crystal	theory	remark	electron Schottky barrier [eV]
monolayer HfS2 on Ni(111)	ML-r2SCAN+rVV10 with HSE06 band edges	this method failed a lab check	0.36
monolayer TiS3/Re(0001) interface	ML-r2SCAN+rVV10 with HSE06 band edges	this method failed a lab check	0.02
monolayer SnO on RuAl(110)	ML-r2SCAN+rVV10 with HSE06 band edges	this method failed a lab check	1.87
monolayer Bi2Se3/Cu(110) interface	ML-r2SCAN+rVV10 with HSE06 band edges	this method failed a lab check	-0.81
monolayer ZrS3/TiC(100) interface	ML-r2SCAN+rVV10 with HSE06 band edges	this method failed a lab check	0.10
monolayer α-In2Se3 (tetrahedral In down)/As(01-12) interface	ML-r2SCAN+rVV10 with HSE06 band edges	this method failed a lab check	0.53
monolayer WSSe (S side down)/Ti2CCl2 interface	ML-r2SCAN+rVV10 with HSE06 band edges	this method failed a lab check	0.72
monolayer α-In2Se3 (octahedral In down)/Pd(110) interface	ML-r2SCAN+rVV10 with HSE06 band edges	this method failed a lab check	-0.22
monolayer PdSe2/Os(0001) interface	ML-r2SCAN+rVV10 with HSE06 band edges	this method failed a lab check	1.10
monolayer BiOBr/PdBi2 interface	ML-r2SCAN+rVV10 with HSE06 band edges	this method failed a lab check	-0.44
monolayer ZrSe3/1T-TaS2 interface	ML-r2SCAN+rVV10 with HSE06 band edges	this method failed a lab check	0.64
monolayer SnS2/Ni(111) interface	ML-r2SCAN+rVV10 with HSE06 band edges	this method failed a lab check	0.33